1. KTaO3/PbSnO3 heterojunction, (001) orientation, at the in-plane lattice constant of LaLu0.75Y0.25O3: an ML model of a dielectric-dependent hybrid+SOC (remark: this method failed a lab check) conduction band offset (PbSnO3 relative to KTaO3) -0.16 eV
2. Ac2ScN3 (space group #15): ML-DFT (r2SCAN) G 46.6 GPa
3. ZnCdSe (50% Zn)/InGaAs (75% In) heterojunction, (001) orientation, at the in-plane lattice constant of InP: ML-HSE06+SOC (remark: this method failed a lab check) conduction band offset (In0.75Ga0.25As relative to Zn0.5Cd0.5Se) -0.39 eV
4. a-Ca31Si12.7O56.3: an ML model of a learned potential density ρ 3.27 g/cm³
5. Pb in the Pt matrix (T = 550 K): ML-DFT (r2SCAN) free energy of grain boundary segregation -0.59 eV
6. CaAs2O4 (space group #88): ML-DFT (r2SCAN) hole eff. mass 3.8 m0
7. Ti2AlN MAX phase: ML-r2SCAN+rVV10, quasi-harmonic to first order mean linear thermal expansion coefficient at 300 K from r2SCAN 7.3 ppm/°C
8. In0.0625Al0.9375As0.25Sb0.75/In0.25Al0.1875Ga0.5625Sb on InAs(001): ML-HSE06+SOC (remark: this method failed a lab check) conduction band offset (In0.25Al0.1875Ga0.5625Sb relative to In0.0625Al0.9375As0.25Sb0.75) -0.20 eV
9. BeTi on a-ZrO2: ML-DFT (r2SCAN) (remark: a learned potential made the glass) unrelaxed work of adhesion 4.33 J/m^2
10. ordered Mg2Ge0.5Sn0.5 (space group #5): ML-DFT (r2SCAN) (remark: without LO-TO splitting) highest phonon wavenumber at q = 0 (without LO–TO splitting) 274 cm^-1
11. Zr2CoSb (space group #11): ML-hybrid DFT (HSE06) estimated E_g 0.00 eV
12. Sr3Rh2Ni2Ge4 (space group Pm-3n), (221) surface: ML-DFT (r2SCAN) surface energy 0.99 J/m^2